Surrogate-model predictions

Calculations on a film of lithium iodide (111) on cesium hexachlorostannate (111) with surrogate r²SCAN+rVV10 yield an ideal work of separation of 0.3 J/m^2.

Calculations on Ni(111) on SnO(001) (litharge structure) with surrogate r²SCAN+rVV10 (remark: this method failed a lab check: a work of adhesion's change between two substrates) yield an ideal work of separation of 2 J/m^2.

With surrogate r²SCAN+rVV10, we obtain for Fm-3m Rb2PtCl6(100) on P-3m1 Ba5Nb4O15(0001) an ideal work of separation of 0.3 J/m^2.

Calculations on a tungsten(110) coating on tantalum carbide (110) (rock salt type) with surrogate r²SCAN+rVV10 (remark: this method has passed no lab check, and failed one on pairs that react) yield an ideal work of separation of 5.4 J/m^2.

Calculations on a film of scandium monoselenide (100) on FeNi3(100) with surrogate r²SCAN+rVV10 yield an ideal work of separation of 2.5 J/m^2.

Calculations on a film of dititanium oxide (10-10) on thulium(0001) with surrogate r²SCAN+rVV10 yield an ideal work of separation of 3.4 J/m^2.

With surrogate r²SCAN+rVV10, we obtain for a film of titanium nitride (100) on lutetium phosphate (110) (remark: this method failed a lab check: work of separation) an ideal work of separation of 0.8 J/m^2.

Calculations on a film of bismuth(0001) on sodium lutetium sulfide (10-14) with surrogate r²SCAN+rVV10 (remark: this method failed a lab check: work of separation) yield an ideal work of separation of 0.4 J/m^2.

With surrogate r²SCAN+rVV10, we obtain for I41/amd Sn(110) on P63/mmc MnTe(10-12) (remark: this method failed a lab check: work of separation) an ideal work of separation of 0.8 J/m^2.

Calculations on a film of ruthenium monosilicide (100) on praseodymium oxysulfide (0001) with surrogate r²SCAN+rVV10 yield an ideal work of separation of 1.5 J/m^2.

With surrogate r²SCAN+rVV10, we obtain for a film of tantalum(100) on zirconium digermanide (001) an ideal work of separation of 3.5 J/m^2.

With surrogate r²SCAN+rVV10, we obtain for a film of dicobalt boride (101) on bismuth niobate (110) (remark: this method failed a lab check: work of separation) an ideal work of separation of 1.6 J/m^2.

Calculations on a film of Co2FeAl(110) on ferroelectric orthorhombic hafnium oxide (110) with surrogate r²SCAN+rVV10 (remark: this method failed a lab check: work of separation) yield an ideal work of separation of 1.9 J/m^2.

Calculations on a film of Nb5Se4(100) on Mo3B2(110) with surrogate r²SCAN+rVV10 yield an ideal work of separation of 1.8 J/m^2.

With surrogate r²SCAN+rVV10, we obtain for a film of gallium arsenide (110) on mercuric fluoride (110) an ideal work of separation of 2 J/m^2.

Calculations on a film of neodymium monosulfide (100) on rubidium hexachlorotellurate (110) with surrogate r²SCAN+rVV10 (remark: this method failed a lab check: work of separation) yield an ideal work of separation of 1 J/m^2.

With surrogate r²SCAN+rVV10, we obtain for a film of LaGa2(0001) on La2Pd2O5(110) (remark: this method failed a lab check: work of separation) an ideal work of separation of 3.4 J/m^2.

Calculations on a film of Nb2AlC(0001) on BaMg2Bi2(0001) with surrogate r²SCAN+rVV10 (remark: this method failed a lab check: work of separation) yield an ideal work of separation of 2.1 J/m^2.

Calculations on a film of ditungsten boride (101) on Y4C5(110) with surrogate r²SCAN+rVV10 yield an ideal work of separation of 3.1 J/m^2.

With surrogate r²SCAN+rVV10, we obtain for a film of molybdenum phosphide (0001) on copper indium sulfide (101) (remark: this method failed a lab check: work of separation) an ideal work of separation of 3.3 J/m^2.

Calculations on a film of thulium(0001) on magnesium telluride (10-10) with surrogate r²SCAN+rVV10 (remark: this method failed a lab check: work of separation) yield an ideal work of separation of 1.3 J/m^2.

Calculations on a palladium(001) coating on vanadium monoboride (111) (CrB type) with surrogate r²SCAN+rVV10 (remark: this method has passed no lab check, and failed one on pairs that react) yield an ideal work of separation of 4.3 J/m^2.

Calculations on Fm-3m ZrN(100) on Pm-3m AuZn(110) with surrogate r²SCAN+rVV10 yield an ideal work of separation of 2 J/m^2.

Calculations on a film of TaMoN(001) on hexagonal molybdenum disulfide (0001) with surrogate r²SCAN+rVV10 (remark: this method failed a lab check: work of separation) yield an ideal work of separation of 0.9 J/m^2.

Calculations on a gallium(010) coating on Al-terminated Ta2AlC(0001) (211 MAX type) with surrogate r²SCAN+rVV10 (remark: this method has passed no lab check, and failed one on pairs that react) yield an ideal work of separation of 2.4 J/m^2.

Calculations on a film of ruthenium(0001) on niobium diselenide (0001) with surrogate r²SCAN+rVV10 yield an ideal work of separation of 1.9 J/m^2.

Calculations on a film of scandium monoselenide (100) on gold(110) with surrogate r²SCAN+rVV10 yield an ideal work of separation of 1.9 J/m^2.

With surrogate r²SCAN+rVV10, we obtain for Fm-3m DyH2(111) on Fm-3m Ag(110) an ideal work of separation of 1.7 J/m^2.

With surrogate r²SCAN+rVV10, we obtain for a film of ruthenium(10-11) on SrPd5(11-21) an ideal work of separation of 3.6 J/m^2.

Calculations on Pm-3m LaPd3(110) on P63mc CdSe(11-20) with surrogate r²SCAN+rVV10 (remark: this method failed a lab check: work of separation) yield an ideal work of separation of 1.5 J/m^2.

Calculations on a film of chromium dioxide (110) on Mo2GaC(10-12) with surrogate r²SCAN+rVV10 yield an ideal work of separation of 2.4 J/m^2.

Calculations on a tin(100) coating on hafnium oxide (111) (baddeleyite structure) with surrogate r²SCAN+rVV10 (remark: this method failed a lab check: a work of adhesion's change between two substrates) yield an ideal work of separation of 0.5 J/m^2.